Properties predicted by machine learning for real and hypothetical materials (not first-principles results).

Ba6Cu11Te3O20 (P-1) was studied in ML-r2SCAN, where its R at λ = 633 nm equals 17.6 %. Within ML-r2SCAN+rVV10, La6S2Mn3O (C2/m) is found to have a R at λ = 633 nm of 49.3 %.